Estimates, from a fitted model

Columns: ML-estimated Debye temperature θ_D [K]; ML-estimated bulk modulus K [GPa]; ML-estimated volume per atom [Å³]; ML-estimated modulus of rigidity [gigapascals]
Ir7B3 | 295, 338, 11.92, 106
B2Co5Si | 526, 225, 9.42, 95
MnReSi | 416, 223, 12.85, 120
CePt3 | 225, 171, 17.79, 53